Machine-learning estimates, not calculations

crystal; method; remark; work per unit area to separate the interface into two free surfaces [J m-2]
body-centered cubic Li (110)/monoclinic Ba2ZnO3 (001) interface; ML-predicted r²SCAN+rVV10; this method failed a lab check: work of separation; 1.05
tetragonal Fe2B (001)/body-centered cubic Li (100) interface; ML-predicted r²SCAN+rVV10; -; 2.85